Estimates, from a fitted model

ML-estimated highest phonon frequency [cm⁻¹]:
DySbO4 = 771
Cs3VZnF10 = 628
Hg2.91Ba0.09AsClO4 = 775
La2MgPtO6 = 679
La3Ti2P3O16 = 1133
NiIr0.03Sn0.97O3 = 684
Y(ClO3)3 (P63) = 1111
HfNi3Te2H6S6 = 1589